A fitted model's guesses for known or invented materials:

With ML-r²SCAN, we obtain for RaSr$_{21}$Sc$_{2}$Sn$_{7}$O$_{39}$ in Amm2, orthorhombic an estimated electronic band gap of 3.5 eV.
Calculations on Si3P7PtRh in P-1 with ML-HSE yield an estimated electronic band gap of 0.9 eV.
Calculations on LiPbPaS$_{4}$ in Imma, orthorhombic with ML-r2SCAN+rVV10 yield a conduction-band effective mass of 8 m0.
With ML-GGA-PBEsol, we obtain for Ca$_{8}$Ta$_{3}$Ag$_{2}$Au$_{2}$N$_{6}$ in Cmcm, orthorhombic an E$_{f}$ of -1.0 eV atom⁻¹.
Calculations on LiPd$_{6}$Ge in Fm$\bar{3}$m, cubic with ML-r²SCAN yield an estimated electronic band gap of 0.0 eV.
Calculations on the β-(In$_{x}$Ga$_{1-x}$)$_{2}$O$_{3}$ (x = 0.25)/β-(In$_{x}$Ga$_{1-x}$)$_{2}$O$_{3}$ (x = 0.125) interface on β-Al$_{1.25}$Ga$_{0.75}$O$_{3}$(010) with an ML model of a dielectric-dependent hybrid + spin-orbit coupling (remark: this method failed a lab check) yield a CBO (β-In$_{0.25}$Ga$_{1.75}$O$_{3}$ relative to β-In$_{0.5}$Ga$_{1.5}$O$_{3}$) of 0.3 eV.
Calculations on the a-Al$_{2}$O$_{3}$/Ga$_{3}$Cr interface with ML-r²SCAN (remark: a learned potential made the glass; this method failed a lab check) yield an eWF of 4.0 eV.
With ML-r2SCAN+rVV10 on a learned potential's paths, we obtain for Se diffusing interstitially in In$_{4}$Se$_{3}$ in Pnnm, orthorhombic (path: the easiest) a migration barrier of 0.8 eV.
Calculations on the Al$_{x}$Ga$_{1-x}$As (x = 0.125)/In$_{x}$Ga$_{1-x}$P (x = 0.625) interface on InP(110) with ML-HSE06 + spin-orbit coupling (remark: this method failed a lab check) yield a CBO (In$_{0.625}$Ga$_{0.375}$P relative to Al$_{0.125}$Ga$_{0.875}$As) of 0.1 eV.
Calculations on Rb$_{5}$ReO$_{6}$ in C2/m, monoclinic with ML-r²SCAN (remark: without LO-TO splitting) yield a highest phonon wavenumber at q = 0 (without LO–TO splitting) of 734 cm-1.
With ML-r²SCAN, we obtain for a (11$\bar{2}$4)-oriented surface of ThCoSb in P6$_{3}$/mmc, hexagonal a work function of 3.5 eV.
Calculations on NaAsS$_{2}$ in C2/c, monoclinic with ML-HSE yield a high-frequency dielectric constant of 5.2.
Calculations on the W(Bi) alloy at 750 K with ML-r²SCAN yield a grain-boundary segregation free energy ΔG$_{seg}$ of -2.3 eV.
Calculations on a KTbS$_{2}$(0001)/BaZnO$_{2}$(0001) stack with ML-r2SCAN+rVV10 with HSE06 band edges (remark: 4f levels left out) yield a VBO (KTbS$_{2}$ relative to BaZnO$_{2}$) of 1.1 eV.
Calculations on GeTeS glass (atomic ratio Ge:Te:S = 20:27:53) with ML-r2SCAN+D3 (remark: a learned potential made the glass) yield an estimated E$_{g}$ excluding tail states of 1.6 eV.
With ML-r²SCAN, we obtain for MgInVS$_{4}$ in Imma, orthorhombic a Tr(κ$_{L}$)/3 of the isotopically pure material at room temperature (BTE, r2SCAN functional) of 7 W/(m·K).